compound  space group  method  adsorption energy of CO by HSE06 [eV]
SiTeS(100) slab  P2_1/c  an ML model of the study of adsorption in HSE06 (starting from r²SCAN+rVV10's structures)  0.00